ML estimates for real and hypothetical materials:

Task: estimate the ML-r²SCAN+rVV10 shifted to the HSE06 gap result for MgIn$_2$Te$_2$S$_2$ in #166.
Answer: direct absorption onset at α = 10 μm⁻¹ 2.98 eV

Q: What does ML-r²SCAN+rVV10 and r²SCAN give for BaSi$_2$SnSeS$_3$ in #1?
A: The largest longitudinal piezoelectric modulus d is 16.9 pC/N.